Estimated by a model fitted to DFT

At the ML-predicted r2SCAN+rVV10 level, P63/mmc Re(0001) on P63/mmc PdTe(0001) shows a work of separation of 3.03 J/m2.

At the ML-predicted r2SCAN+rVV10 level, cubic AlSb(110) covered by tetragonal Pr$_2$O$_2$Te(101) shows a work of separation of 0.48 J/m2.

According to ML-predicted r2SCAN+rVV10, P63/mmc Co(0001) on I41/a AgTcO4(112) (remark: this method failed a lab check: work of separation) has a work of separation of 1.67 J/m2.

According to ML-predicted r2SCAN+rVV10, P63/mmc Nb4AlC3(0001) on P4/mmm FePd(101) has a work of separation of 4.41 J/m2.

According to ML-predicted r2SCAN+rVV10, tetragonal AgInSe$_2$(110) covered by rhombohedral GeTe(11-20) has a work of separation of 0.66 J/m2.

At the ML-predicted r2SCAN+rVV10 level, orthorhombic K$_2$PtS$_2$(001) covered by tetragonal Sn(110) (remark: this method failed a lab check: work of separation) shows a work of separation of 0.36 J/m2.

At the ML-predicted r2SCAN+rVV10 level, hexagonal TaSi$_2$(0001) covered by body-centered cubic Li(111) shows a work of separation of 2.17 J/m2.

At the ML-predicted r2SCAN+rVV10 level, orthorhombic BaPd(010) covered by orthorhombic CrB(010) shows a work of separation of 1.56 J/m2.